Surrogate-model predictions

the IrO$_2$(100)/RuO$_2$(100) interface was studied in ML-estimated r2SCAN+rVV10, where its work of separation equals 4.9 J/m². the cubic ZnS(111)A/ThO$_2$(111) interface was studied in ML-estimated r2SCAN+rVV10, where its work of separation equals 0.72 J/m². P2/c ScTaO4(110) on F-43m LiAlSi(110) was studied in ML-estimated r2SCAN+rVV10, where its work of separation equals 0.93 J/m². the Co$_2$FeAl(100)/Ba$_2$MgWO$_6$(100) interface was studied in ML-estimated r2SCAN+rVV10 (remark: this method failed a lab check: work of separation), where its work of separation equals 3.26 J/m². the TeO$_2$(100)/NbBO$_4$(110) interface was studied in ML-estimated r2SCAN+rVV10, where its work of separation equals 0.19 J/m². the Nb$_5$B$_6$(010)/NaBr(110) interface was studied in ML-estimated r2SCAN+rVV10 (remark: this method failed a lab check: work of separation), where its work of separation equals 0.82 J/m². P63/mmc C(0001) on F-43m ZnTe(110) was studied in ML-estimated r2SCAN+rVV10 (remark: this method failed a lab check: work of separation), where its work of separation equals 0.24 J/m². Fm-3m Pb(100) on Fd-3m Si(100) was studied in ML-estimated r2SCAN+rVV10 (remark: this method failed a lab check: work of separation), where its work of separation equals 1.23 J/m². the CaAg(010)/Nb$_5$Ge$_3$(110) interface was studied in ML-estimated r2SCAN+rVV10, where its work of separation equals 2.11 J/m². Ti$_2$N(110) (anti-rutile structure) covered by Ru(0001) was studied in ML-estimated r2SCAN+rVV10 (remark: this method has passed no lab check, and failed one on pairs that react), where its work of separation equals 3.95 J/m². Within ML-estimated r2SCAN+rVV10, the Fe(100)/Te$_2$SO$_7$(010) interface (remark: this method failed a lab check: work of separation) is found to have a work of separation of 0.46 J/m². the MoSi$_2$(001)/Ca$_4$Sb$_2$O(001) interface was studied in ML-estimated r2SCAN+rVV10 (remark: this method failed a lab check: work of separation), where its work of separation equals 1.1 J/m². the RbAlF$_4$(100)/Cs$_2$HgO$_2$(110) interface was studied in ML-estimated r2SCAN+rVV10, where its work of separation equals 0.41 J/m². Within ML-estimated r2SCAN+rVV10, Pm-3m MgAg(100) on R-3m Sr3P2O8(01-12) (remark: this method failed a lab check: work of separation) is found to have a work of separation of 0.83 J/m². Within ML-estimated r2SCAN+rVV10, Ta-ended Ta$_2$B(001) (CuAl2 structure) covered by CoAl(110) (remark: this method has passed no lab check, and failed one on pairs that react) is found to have a work of separation of 4.45 J/m². Within ML-estimated r2SCAN+rVV10, the Ti$_4$O$_5$(101)/NaYS$_2$(0001) interface (remark: this method failed a lab check: work of separation) is found to have a work of separation of 1.04 J/m². Within ML-estimated r2SCAN+rVV10, the Nb$_3$B$_2$(111)/Pt$_2$Ge(10$\bar{1}$0) interface is found to have a work of separation of 4.35 J/m². Within ML-estimated r2SCAN+rVV10, I-42d MgSiAs2(100) on 4H SiC(10-10) is found to have a work of separation of 2.37 J/m². Within ML-estimated r2SCAN+rVV10, the RuO$_2$(100)/Nb$_5$B$_6$(010) interface is found to have a work of separation of 4.99 J/m². Within ML-estimated r2SCAN+rVV10, the CoGe(001)/LaNbO$_4$(010) interface (remark: this method failed a lab check: work of separation) is found to have a work of separation of 1.14 J/m². Within ML-estimated r2SCAN+rVV10, the cubic TaN(100)/Ru$_2$Si(010) interface is found to have a work of separation of 3.48 J/m². Within ML-estimated r2SCAN+rVV10, the FeAs$_2$(010)/Ag$_2$SO$_4$(001) interface is found to have a work of separation of 1.18 J/m². ZrO$_2$(100) (polar orthorhombic hafnia structure) covered by Os(0001) was studied in ML-estimated r2SCAN+rVV10 (remark: this method failed a lab check: a work of adhesion's change between two substrates), where its work of separation equals 1.82 J/m². the SrTl(110)/Y$_2$C$_3$(110) interface was studied in ML-estimated r2SCAN+rVV10, where its work of separation equals 1.59 J/m². the Hf$_2$Si(211)/Cu(100) interface was studied in ML-estimated r2SCAN+rVV10, where its work of separation equals 3.56 J/m². Within ML-estimated r2SCAN+rVV10, I4/mmm SrGa4(112) on Ima2 Ba2In2O5(100) (remark: this method failed a lab check: work of separation) is found to have a work of separation of 2.42 J/m². the Ag(111)/HfO$_2$(011) (Pbca) interface was studied in ML-estimated r2SCAN+rVV10 (remark: this method failed a lab check: work of separation), where its work of separation equals 0.94 J/m². Within ML-estimated r2SCAN+rVV10, the ScRh$_3$(110)/Ca(111) interface is found to have a work of separation of 2.95 J/m². the TaAs$_2$(20$\bar{1}$)/Nb$_{21}$S$_8$(100) interface was studied in ML-estimated r2SCAN+rVV10, where its work of separation equals 2.77 J/m². Within ML-estimated r2SCAN+rVV10, the FeAs$_2$(010)/Ba$_5$Nb$_4$O$_{15}$(0001) interface is found to have a work of separation of 0.37 J/m². Within ML-estimated r2SCAN+rVV10, the tetragonal YSi$_2$(001)/CdZnTe$_2$(001) [zincblende (100)] interface (remark: this method failed a lab check: work of separation) is found to have a work of separation of 0.63 J/m². the Cr$_5$B$_3$(001)/NaInS$_2$(10$\bar{1}$4) interface was studied in ML-estimated r2SCAN+rVV10 (remark: this method failed a lab check: work of separation), where its work of separation equals 2.91 J/m².